ML estimates for real and hypothetical materials (not first-principles results):

ML-r²SCAN run on fcc Al, dilute solid solution of gallium finished: solution energy E_sol (elemental solute reference) = 0.30 eV
ML-r²SCAN run on Zr (space group P6₃/mmc), dilute solid solution of iridium finished: solution energy E_sol (elemental solute reference) = -0.59 eV
ML-r²SCAN+rVV10 run on P (space group R-3m), dilute Sr solute finished: solution energy E_sol (elemental solute reference) = -0.03 eV
ML-r²SCAN run on In (space group I4/mmm), dilute Pt solute finished: solution energy E_sol (elemental solute reference) = -0.41 eV
ML-r²SCAN run on fcc Pt, dilute solid solution of magnesium finished: solution energy E_sol (elemental solute reference) = -2.61 eV
ML-r²SCAN run on face-centered cubic Au, dilute solid solution of nickel finished: solution energy E_sol (elemental solute reference) = 0.54 eV
ML-r²SCAN run on Ag (space group Fm3̄m), dilute solid solution of iron finished: solution energy E_sol (elemental solute reference) = 1.23 eV